These calculated values have been blurred a little, so none is exact

## monoclinic hafnium oxide [No. 14], Sr_Hf–Nb_Hf center
approximate hybrid DFT (HSE06) results
triple acceptor level (2-/3-) above Ev: 4.99 eV